Estimated by a model fitted to DFT

cubic VRh$_{3}$(100) deposited on orthorhombic CuSe$_{2}$(101) | surrogate r2SCAN+rVV10 | work of separation 3.96 J/m²
R-3 Y6WO12(10-11) on P4/nmm LaSF(001) | surrogate r2SCAN+rVV10 | work of separation 1.08 J/m²
Pm-3m Cu3Au(100) on Pnnm CrB4(101) | surrogate r2SCAN+rVV10 | work of separation 3.5 J/m²
I4/mcm CoSn2(100) on P63/mmc Ti3SiC2(0001) | surrogate r2SCAN+rVV10 | work of separation 3.13 J/m²
P63/mmc TiSe(10-10) on Fm-3m Cu(100) | surrogate r2SCAN+rVV10 | work of separation 1.54 J/m²
Pm-3m LaPd3(110) on Pm-3m BaSnO3(100) | surrogate r2SCAN+rVV10 (remark: this method failed a lab check: work of separation) | work of separation 2.4 J/m²
cubic ErMg(111) deposited on cubic Ni(111) | surrogate r2SCAN+rVV10 | work of separation 3.32 J/m²
tetragonal Co$_{2}$B(101) deposited on hexagonal Be(10$\bar{1}$0) | surrogate r2SCAN+rVV10 | work of separation 4.51 J/m²